# Neural-network predictions for possibly hypothetical materials (not first-principles results)

1. Si/Si₁₋ₓGeₓ (x = 0.84375) heterojunction on Si₀.₂₅Ge₀.₇₅(110): ML-HSE06 with spin–orbit coupling (remark: this method failed a lab check) conduction-band edge of Si₀.₁₅₆₂₅Ge₀.₈₄₃₇₅ above that of Si 0.47 eV
2. BaSr₇Ti₂Al₁₄Cu₂₈Au₄ (P1), (1-11) face: an ML model of the study of adsorption in HSE06 (starting from r2SCAN's structures) adsorption energy E_ads of H at the HSE06 level -0.71 eV
3. Sr₄As₂O(001) [I4/mmm]/SrWO₄(001) [I4₁/a]: ML-r2SCAN+rVV10 with HSE06 band edges valence-band edge of Sr₄As₂O above that of SrWO₄ 4.31 eV
4. SrC₂O₂N₂ (R3c), O vacancy (V_O): ML-r2SCAN with HSE06 band edges (remark: further charges may be stable) acceptor ionization energy (0/-1) 4.92 eV
5. Rh₂PtBi₂P (P6₃/mmc): ML-r2SCAN+rVV10 B_0 145 GPa
6. Na2CoGeO4 (Pmn21), interstitial K: an ML model of the study of a defect (r2SCAN, against HSE06's band edges, with one trapped carrier's self-interaction removed) (remark: further charges may be stable) formation energy of the defect with the Fermi level at mid-gap, under growth conditions that favour it 1.24 eV
7. Lu₂US₆ (C2/c), (42-1) face: ML-r²SCAN ionization energy 6.16 eV
8. Ni2GeO4 (I4/mmm), (110) surface, from the bulk band edges: ML-HSE ionization energy 7.83 eV
9. CaTiS₃ (P1), (111) face, from the bulk band edges: ML-r2SCAN+rVV10 ionization energy 5.99 eV
10. amorphous As66Ta20Mg14 oxynitride with 35% N: ML-r²SCAN (remark: a learned potential made the glass) energy of formation -1.66 eV per atom
11. KSrVO₄ (P4mm), neutral O vacancy (Vac_O), O-rich limit: ML-r2SCAN+rVV10 formation energy 4.34 eV
12. Sb4In2O (I41/amd), neutral In vacancy, In-rich: ML-r²SCAN formation energy 1.48 eV
13. InₓGa₁₋ₓAs (x = 0.375)/InₓGa₁₋ₓAs (x = 0.75) heterojunction on InP(001): ML-HSE06 with spin–orbit coupling (remark: this method failed a lab check) valence-band edge of In₀.₃₇₅Ga₀.₆₂₅As above that of In₀.₇₅Ga₀.₂₅As -0.02 eV
14. La₂Pd₄GaAl (P-3m1), Pd vacancy diffusion, path: the easiest: ML-r2SCAN on a learned potential's paths migration energy 1.20 eV
15. Sr₂Zn(OH)₆ (P2₁/c): ML-r²SCAN lattice contribution to the thermal conductivity at room temperature (directional average, single isotope per element, r2SCAN + BTE) 1.60 W m⁻¹ K⁻¹
16. Pb(111)/monolayer MoTe₂ contact: ML-r2SCAN+rVV10 unrelaxed work of separation W_sep 0.43 J/m^2
17. Sr3Al3Ge2TaO14 (P321): ML-r²SCAN static dielectric constant 11.7
18. LiHf₂Sn₃Te₂Se₄ (C2/m), (100) face: ML-RPBE work function 3.87 eV
19. La₅Rh₃Se₂ (Cmmm): ML-HSE estimated band gap 0.00 eV
20. LiYHfS₄ (Imma): ML-HSE estimated band gap 2.24 eV
21. CaLa₂YI₂O₄ (P1): ML-HSE estimated band gap 0.84 eV
22. Y2As (P63/mmc): ML-r2SCAN+rVV10 B_0 63 GPa
23. La₂₃GdAg₇AuO₄₈ (Cm): ML-r2SCAN+U estimated band gap 1.22 eV
24. Na₂CdPbS₄ (I-4): ML-HSEsol static dielectric constant 7.9